Formula & Space group & Method & Result \\
\hline
AlCaH$_{4}$I & P4/mmm & ML-r²SCAN & predicted band gap 2.82 eV \\
Ba2AsSe & I41/amd & ML-r²SCAN & mean lattice thermal conductivity with one isotope of each element at 300 K by the Boltzmann equation in r2SCAN 2.59 W/(m K) \\
Lu$_{5}$AlWN$_{5}$ & P1 & ML-PBEsol & shear modulus 115 GPa \\
PbSnSe3 & Cmm2 & ML-r2SCAN+rVV10 & shear modulus 15.3 GPa \\